Crystal & Symmetry & Case & Functional & Remark & Result \\
\hline
NiLa$_{2}$PtO$_{5}$(210) surface & P4/mbm & from the bulk band edges & ML-HSE06 & - & IP 5.1 eV \\
melt-quenched amorphous 32.5Bi$_{2}$O$_{3}$·26.2Y$_{2}$O$_{3}$·41.3TiO$_{2}$ & - & - & ML-r2SCAN+rVV10 & a learned potential made the glass & mass density 6.6 g/cc \\
P212121 GeF2(101) on R-3m NaScO2(10-14) & - & - & ML-r2SCAN+rVV10 & this method failed a lab check & work of separation (WoS) 0.8 J/m2 \\
Al$_{0.25}$Ga$_{0.75}$Sb/AlAs$_{0.5625}$Sb$_{0.4375}$ interface, (001) orientation, at the in-plane lattice constant of AlSb & - & - & ML-HSE06 with spin–orbit coupling & this method failed a lab check & CBM of AlAs$_{0.5625}$Sb$_{0.4375}$ relative to Al$_{0.25}$Ga$_{0.75}$Sb -0.1 eV \\
CuInGe2O8 & C2/c & F on O's site & ML-r2SCAN with HSE06 band edges & further charges may be stable & (−/0) CTL above the VBM 2.0 eV \\
FeAlGe$_{2}$ & P4/nmm & - & ML-r2SCAN & - & formation energy from the elements 0.1 eV/atom \\
Y$_{3}$Al$_{2}$Co & Pmmm & - & ML-r2SCAN & - & formation energy from the elements -0.3 eV/atom \\
GeTa$_{2}$O$_{7}$ & C2/c & - & ML-r2SCAN+rVV10 & without LO-TO splitting & top zone-centre optical mode 973 cm-1 \\
Ga$_{4}$Si$_{2}$Ag$_{16}$Se$_{15}$ & C2/m & - & ML-G0W0 with spin-orbit coupling & - & predicted band-gap energy 1.0 eV \\
β-Al$_{1.25}$Ga$_{0.75}$O$_{3}$/β-Ga$_{2}$O$_{3}$ interface, (010) orientation, at the in-plane lattice constant of β-AlIn$_{0.25}$Ga$_{0.75}$O$_{3}$ & - & - & an ML model of a dielectric-dependent hybrid with spin–orbit coupling & this method failed a lab check & VBM of β-Al$_{1.25}$Ga$_{0.75}$O$_{3}$ relative to β-Ga$_{2}$O$_{3}$ -0.1 eV \\
GdHfNi$_{5}$P$_{3}$ & Fm$\bar{3}$m & - & ML-r2SCAN & - & electrical resistivity at 300 K 54 μΩ-cm \\
Ti$_{2}$Nb$_{4}$Al$_{2}$FeReAu$_{2}$ & Pmm2 & - & ML-r2SCAN & - & B$_{0}$ 180 GPa \\
magnesium telluride/Hg$_{0.6875}$Mg$_{0.3125}$Te interface, (001) orientation, at the in-plane lattice constant of CdTe & - & - & ML-HSE06 with spin–orbit coupling & this method failed a lab check & VBM of MgTe relative to Hg$_{0.6875}$Mg$_{0.3125}$Te -0.8 eV \\
a-Al$_{2}$O$_{3}$ covered by ZnSn, with 2 O/nm² at the interface & - & - & ML-r2SCAN & a learned potential made the glass & work of separation W$_{sep}$ without relaxation 1.5 J/m2 \\
FrLiSrO$_{2}$ & P6$_{3}$cm & - & ML-r2SCAN+rVV10 & - & effective mass of electrons 0.4 m_e \\
ZrIrBi & F$\bar{4}$3m & - & ML-HSE06 & - & predicted band-gap energy 0.9 eV \\
silicon (100) covered by TaRh$_{3}$ & - & - & ML-r2SCAN with HSE06 band edges & this method failed a lab check & barrier height Φ$_{Bn}$ 0.6 eV \\
amorphous Zn20As3Se68Li9 & - & - & ML-r2SCAN+rVV10 & a learned potential made the glass & E 23 GPa \\
La$_{5}$GaSbPt$_{16}$ & R$\bar{3}$m & - & ML-r2SCAN & - & predicted band-gap energy 0.0 eV \\
Ba$_{3}$B$_{4}$O$_{9}$ & R$\bar{3}$c & - & ML-DD-RSH-CAM with spin-orbit coupling & - & predicted band-gap energy 8.5 eV \\
Ti5Ge3 on SiGe(110) & - & - & ML-r2SCAN with HSE06 band edges & this method failed a lab check & barrier height Φ$_{Bn}$ 0.6 eV \\
Cu$_{3}$(P$_{2}$O$_{7}$)$_{2}$ & P2$_{1}$/c & - & ML-r2SCAN & - & B$_{0}$ 49 GPa \\
Al$_{7}$FeRuO$_{14}$(010) surface & Cc & - & an ML model of the study of adsorption in HSE06+D4 (starting from r2SCAN+rVV10's structures) & - & ΔE$_{ads}$(CO) at the HSE06-D4 level -1.5 eV \\
ZnPt$_{2}$Sb & Fm$\bar{3}$m & - & ML-r2SCAN & - & electrical resistivity at 300 K 37 μΩ-cm \\